Estimated by a model fitted to DFT

monoclinic HfO2 (P21/c), F_O substitution next to P on the O site | surrogate HSE06 (remark: shallow levels aren't counted) | +6/+4 level relative to the VBM 1.73 eV
monoclinic ZrO2, As substituting for Zr adjacent to Si substituting for O | ML-estimated HSE06 (remark: shallow levels aren't counted) | +1/-1 level, VBM-referenced 3.26 eV
silicon, complex of Si at an interstitial site and Na at a site normally held by Si at nearest-neighbour separation | ML-predicted HSE06 | energy gain upon Na_Si(0) + Si_i(+2) → Na_Si–Si_i(+2) 2.89 eV
θ-Al2O3, Cd_Al-Zr_Al pair | estimated HSE06 (remark: shallow levels aren't counted) | -1/-2 level below the conduction band minimum 0.31 eV
wurtzite GaN (P63mc), Ga_i-Li_i pair | surrogate HSE06 (remark: shallow levels aren't counted) | ε(+2/0) above the valence band maximum 2.95 eV
4H-SiC (P63mc), complex of silver in place of one silicon atom and a Pd_C substitution | estimated HSE06 (remark: shallow levels aren't counted) | transition level below conduction band (-2/-3) 0.31 eV
α-quartz SiO2, substitutional C on the Si sublattice paired with a N_i interstitial | ML-HSE06 | energy gain upon C_Si(+1) + N_i(+1) → C_Si–N_i(+2) 1.79 eV
Cu2O (Pn-3m), first-neighbour pair formed by one H atom in an interstitial position and substitutional Al on the Cu site | ML-HSE06 (remark: shallow levels aren't counted) | CBM-referenced depth of ε(+2/+1) 1.95 eV
Hf0.5Zr0.5O2 in hafnia's polar orthorhombic form, with Hf and Zr in alternate (001) planes, interstitial F in the first coordination shell of Mg on the Hf sublattice | ML-estimated HSE06 (remark: shallow levels aren't counted) | thermodynamic -1/-3 level above the valence band 1.81 eV
GeO2, diffusing Co interstitials, q = 0, α-quartz | ML-predicted r2SCAN | migration barrier 0.36 eV
ceria (CeO2), Zn-on-Ce substitution next to the Ti_Ce substitutional defect | surrogate HSE06 (remark: shallow levels aren't counted) | transition level above valence band (-2/-3) 3.46 eV
2H-WS2 (P63/mmc), Cl occupying one S site and Si at a site normally held by W side by side | ML-predicted HSE06 | binding energy for all-neutral constituents 1.76 eV
Ga2O3, interstitial Co atom, q = +2, β-phase | ML-predicted r2SCAN | migration energy 0.28 eV
zircon, ZrSiO4, nearest-neighbor pair of a Zr vacancy and a La atom occupying a Zr site | surrogate HSE06 (remark: shallow levels aren't counted) | ε(-3/-5) − E_V 2.48 eV
zinc-blende GaAs (F-43m), As on Ga's site next to Ta on Ga's site | estimated HSE06 | binding energy (positive if they attract) (As_Ga(0) + Ta_Ga(+1) → As_Ga–Ta_Ga(+1)) 0.33 eV
LiTaO3, Fe atom at an interstitial site [+2], rhombohedral | ML-predicted r2SCAN | migration barrier 1.63 eV
diamond, one N atom in an interstitial position paired with an extra H atom between lattice sites at nearest-neighbour distance | ML-HSE06 | binding energy for all-neutral constituents 3.65 eV
zinc-blende BAs, W atom occupying a B site paired with a N interstitial | surrogate HSE06 | binding energy (positive if they attract) (W_B(+2) + N_i(0) → W_B–N_i(+2)) 1.76 eV
wurtzite AlN, B on Al's site next to interstitial C | ML-estimated HSE06 | fixed-charge binding energy (q = +1) 2.11 eV
2H-MoS2 (P63/mmc), K at a site normally held by Mo paired with a single C atom replacing S at nearest-neighbour distance | surrogate HSE06 (remark: shallow levels aren't counted) | transition level above valence band (-2/-3) 1.3 eV
BeO (P63mc), Pt_i in the +1 charge state, wurtzite | ML-estimated r2SCAN | migration energy 1.1 eV
orthorhombic Si2N2O, complex of Ga substituting for Si and a Zn_Si substitution | ML-estimated HSE06 | defect-pair binding energy for Ga_Si(-1) + Zn_Si(-1) → Ga_Si–Zn_Si(-2) -0.44 eV
alpha-Ge, one Li atom in an interstitial position directly beside F at a site normally held by Ge | surrogate HSE06 | binding energy for F_Ge(0) + Li_i(+1) → F_Ge–Li_i(+1) 0.82 eV
rutile TiO2 (P42/mnm), Cl_O-Si_O complex | surrogate HSE06 | complex binding energy with E_F at mid-gap 0.03 eV
α-SnO, Si on O's site next to interstitial K | surrogate HSE06 | binding energy (positive if they attract) (Si_O(+4) + K_i(+1) → Si_O–K_i(+5)) -0.36 eV
β-Si3N4, Lu_Si-K_i pair | estimated HSE06 | binding energy when E_F lies at the valence band's top 0.39 eV
ZnO (P63mc), interstitial C diffusion, wurtzite, charge 0 | estimated r2SCAN | rate-limiting migration barrier 1.48 eV
TiSi2 (Fddd), O(Ti) diffusing via V(Ti), C54 | estimated r2SCAN | diffusion barrier 4.07 eV
zinc-blende InP (F-43m), Sc on In's site next to Ti on In's site | ML-predicted HSE06 (remark: shallow levels aren't counted) | ε(+1/0) above the valence band maximum 1.04 eV